Compound, Space group, Functional, Lowest of the three principal unscreened plasma energies [eV]
tetragonal Ba₂InLi, P4/mmm, ML-r2SCAN, 2.38
tetragonal Ga₄InLi₃Sr₂, P4̄m2, ML-r2SCAN, 3.95